formula	symmetry	case	functional	remark	result
PbZrO$_3$ (001)/KNbO$_3$ (010) heterostructure	-	-	ML-r2SCAN+rVV10 with HSE06 band edges	-	E$_v$(film) - E$_v$(substrate) 1.77 eV
CdPtS3	R-3	Pt vacancy, in the growth that favours it most	ML-r2SCAN+rVV10 with HSE06 band edges	further charges may be stable	ΔH$_f$ (E$_F$ = E$_{VBM}$ + E$_g$/2) 2.55 eV
Sb(0001) on Hf-ended SrHfO3(101) (orthorhombic perovskite structure)	-	-	ML-r2SCAN+rVV10	this method failed a lab check	reversible work per unit area to separate the interface into two free surfaces 0.44 J/m^2
Hf$_3$C$_2$N	P-3m1	V$_\text{N}^{×}$, N-rich growth conditions	ML-DFT (r2SCAN)	-	ΔE$_f$ 3.67 eV
Pt in an hcp Co matrix (T = 700 K)	-	-	ML-DFT (r2SCAN)	-	GB segregation free energy -0.24 eV
amorphous Y69Cu31 oxide	-	-	ML-DFT (r2SCAN)	a learned potential made the glass	total dielectric constant (electronic + ionic) 17.9
Fe$_{60}$Ni$_{32}$P$_8$ amorphous alloy	-	-	ML-DFT (r2SCAN)	a learned potential made the glass	energy of formation ΔE$_f$ -0.02 eV/atom
ScHfCo$_2$	P4/mmm	-	ML-DFT (r2SCAN)	-	formation energy from the elements -0.38 eV/atom
F-43m AlSb(110) on P63/mmc ScTe(10-10)	-	-	ML-r2SCAN+rVV10	this method failed a lab check	work per unit area to separate the interface into two free surfaces 0.59 J/m^2
SnSe$_3$	C2	-	ML-r2SCAN+rVV10	without LO-TO splitting	highest optical phonon frequency at Γ 255 cm-1
Ge$_3$Te$_4$Se$_2$	Pnnm	-	ML-DFT (r2SCAN)	-	ion-clamped dielectric constant (r²SCAN) 10.3
1L-MoSe$_2$ with a Lu$_2$O$_3$ overlayer	-	-	ML-r2SCAN with hybrid band edges	a learned potential made the glass; this method failed a lab check	electron injection barrier 2.72 eV